ML estimates for real and hypothetical materials (not simulated directly).

[ML-r²SCAN] Li6ZnSc5 (Cmmm): Drude plasma energy ħΩ_p = 2.66 eV
[ML-r²SCAN] LaScO3 (R-3): total (electronic + ionic) dielectric constant = 23.8
[ML-r²SCAN] a-Fe33B22Co22Ta23 (remark: a learned potential made the glass): material density = 10.89 g cm⁻³
[ML-HSE06] CaCr6Sn (Cmcm): estimated VBM–CBM gap = 0.00 eV